ML-r²SCAN+rVV10 predicts that ML MoSSe (S side down) supported on RuAl(110) has an energy per unit area to separate the interface into unrelaxed slabs of 1.64 J m-2.